ML estimates for real and hypothetical materials (not calculations)

ML-r2SCAN+U run on orthorhombic W4NiMg3O16 (space group Cmcm, #63) finished: minimum lattice contribution to the thermal conductivity = 1.18 W/m-K
ML-DFT (r2SCAN) run on hexagonal Pd4PrB (space group P6/mmm, #191) (remark: probably metallic, and in good metals electrons carry most of the heat) finished: minimum lattice contribution to the thermal conductivity = 0.84 W/m-K
ML-DFT (r2SCAN) run on tetragonal Cu3RuLa2 (space group P-4m2, #115) (remark: probably metallic, and in good metals electrons carry most of the heat) finished: minimum lattice contribution to the thermal conductivity = 0.501 W/m-K
ML-r2SCAN+rVV10 run on monoclinic Mn2TeSe3 (space group Pm, #6) (remark: probably metallic, and in good metals electrons carry most of the heat) finished: minimum lattice contribution to the thermal conductivity = 0.453 W/m-K